Estimated by a model fitted to DFT

| Formula | Space group | System | Theory | Remark | Result |
|---|---|---|---|---|---|
| La2O3 | P-3m1 | Ta migration by the interstitial mechanism, hexagonal, charge +5 | estimated HSE06 | - | activation energy for migration 1.76 eV |
| diamond (C) | - | Mg_C-Ni_i complex | ML-predicted HSE06 | shallow levels aren't counted | ε(-1/-2) above the valence band maximum 4.85 eV |
| fluorite-type NiSi2 | - | Se_Si-V_Si pair | ML-estimated r2SCAN | - | energy barrier for diffusion (excluding formation) 1.63 eV |
| 3C-SiC | - | interstitial vanadium diffusion, q=+2 | surrogate r2SCAN | - | migration barrier 2.82 eV |
| HfZrO4 | Pc | sodium replacing a hafnium atom next to an extra, interstitial chromium atom, an ordered alloy | estimated HSE06 | shallow levels aren't counted | -2/-3 thermodynamic level below the CBM 1.12 eV |
| quartz (SiO2) | P3221 | Hf on the Si sublattice directly beside a single Cr interstitial | ML-predicted HSE06 | - | binding energy for all-neutral constituents 0.61 eV |
| HfO2 | Pca21 | Si-on-Hf substitution directly beside the P_Hf substitutional defect | estimated HSE06 | shallow levels aren't counted | +3/+2 charge-state transition energy above the VBM 0.39 eV |
| β-Si3N4 | - | B on Si's site next to S on N's site | ML-predicted HSE06 | shallow levels aren't counted | position of the 0/-2 level above the VBM 5.31 eV |
| 2H-MoS2 | - | complex of Ca substituting for Mo and the S vacancy | estimated HSE06 | - | fixed-charge binding energy for Ca_Mo(-1) + v_S(0) → Ca_Mo–v_S(-1) 1.12 eV |
| sinoite (Si2N2O) | - | nearest-neighbour pair of an interstitial H atom and an empty O lattice site | surrogate HSE06 | shallow levels aren't counted | position of the +3/+1 level above the VBM 0.13 eV |
| bixbyite In2O3 | - | Mg occupying one In site as a nearest neighbour of one B atom in place of a host In atom | ML-estimated HSE06 | shallow levels aren't counted | +1/0 charge-state transition energy above the VBM 0.67 eV |
| bixbyite Sc2O3 | - | beryllium replacing a scandium atom paired with zinc on the scandium site | ML-predicted HSE06 | shallow levels aren't counted | transition level above valence band (0/-2) 1.52 eV |
| zinc-blende GaAs | - | O interstitial beside Sr on the Ga site | ML-HSE06 | - | binding energy for E_F pinned at the conduction band's bottom 0.3 eV |
| germanium | - | interstitial H next to interstitial Ni | ML-predicted HSE06 | shallow levels aren't counted | ε(+1/-1) − E_V 0.32 eV |
| CaF2 | - | interstitial Co atoms with charge 0, fluorite-type | surrogate HSE06 | - | rate-limiting migration barrier 0.97 eV |
| alpha-Al2O3 | - | nearest-neighbour configuration of one Li atom in an interstitial position and Ga substituting for Al | ML-HSE06 | - | energy lowering upon pairing, Ga_Al(-2) + Li_i(+1) → Ga_Al–Li_i(-1) 1.77 eV |
| zinc-blende SiGe | - | complex formed by a vanadium interstitial and the Ge vacancy, an ordered alloy | ML-HSE06 | - | binding energy (positive if they attract) (between neutral defects) 2.95 eV |
| zinc-blende InP | F-43m | complex of the As_In substitutional defect and the As-on-In substitution at nearest-neighbour separation | ML-HSE06 | shallow levels aren't counted | ε(+1/0) above the valence band maximum 0.91 eV |
| WSe2 | P63/mmc | diffusing Ru interstitials carrying total charge +2, bulk 2H | ML-HSE06 | - | migration barrier 1.51 eV |
| w-AlN | - | V_N defect directly beside Ta at a site normally held by Al | ML-HSE06 | - | binding energy (Fermi level at the conduction band's bottom) 3.32 eV |
| wurtzite GaN | P63mc | nearest-neighbour configuration of a single As atom replacing Ga and Be at an interstitial site | ML-predicted HSE06 | - | binding energy (positive if they attract) (As_Ga(0) + Be_i(+2) + 2 e⁻ → As_Ga–Be_i(0)) 1.45 eV |
| β-Ga2O3 | - | As_O substitution next to an O_i interstitial | surrogate HSE06 | - | pair binding energy (As_O(+1) + O_i(0) → As_O–O_i(+1)) 1.92 eV |
| m-ZrO2 | - | substitutional strontium on the zirconium sublattice beside sulfur replacing an oxygen atom | surrogate HSE06 | shallow levels aren't counted | thermodynamic 0/-2 level above the valence band 2.46 eV |
| ZnS | F-43m | Be migration by the vacancy mechanism, zinc-blende, on Zn's site, paired with a vacancy of Zn, charge -2 | ML-predicted HSE06 | - | hopping barrier for long-range diffusion 1.54 eV |
| LaAlO3 | R-3c | migration of interstitial Mn, rhombohedral, charge +3 | surrogate HSE06 | - | kinetic barrier to long-range diffusion 1.53 eV |
| zircon-type ZrSiO4 | - | interstitial Cl as a nearest neighbour of a single Sc atom replacing Si | ML-estimated HSE06 | shallow levels aren't counted | charge transition level (-1/-2) below the conduction band minimum 2.13 eV |
| α-SnO | P4/nmm | As_Sn-Cr_i complex | ML-predicted HSE06 | - | energy gain upon As_Sn(+1) + Cr_i(+1) → As_Sn–Cr_i(+2) 1.05 eV |
| quartz-type GeO2 | - | In_Ge-K_i pair | ML-HSE06 | - | binding energy, neutral complex from neutral partners 5.2 eV |
| silicon | - | Si at an interstitial site adjacent to a single Cd atom replacing Si | surrogate HSE06 | shallow levels aren't counted | transition level above valence band (+2/+1) 0.31 eV |
| wurtzite ZnO | - | Mg-on-Zn substitution paired with one Y atom in place of a host Zn atom at nearest-neighbour distance | surrogate HSE06 | - | binding energy with the Fermi level at the valence band's top 0.01 eV |
| InGaZnO4 | P2/m | Ga on the Zn sublattice directly beside As on the Ga sublattice, an ordered alloy | ML-HSE06 | - | binding energy (attraction positive) for As_Ga(+2) + Ga_Zn(+1) → As_Ga–Ga_Zn(+3) -0.69 eV |
| rutile TiO2 | - | B substituting for Ti immediately neighbouring Ba at a site normally held by Ti | ML-estimated HSE06 | - | energy released by the reaction B_Ti(-1) + Ba_Ti(0) → B_Ti–Ba_Ti(-1) 1.39 eV |